Task: estimate the ML-HSE06 + SOC result for the GaSb/In₀.₅Al₀.₅As₀.₅Sb₀.₅ interface on MgS₀.₃₁₂₅Te₀.₆₈₇₅(001) (remark: this method failed a lab check).
Answer: conduction band step from GaSb to In₀.₅Al₀.₅As₀.₅Sb₀.₅ -0.03 eV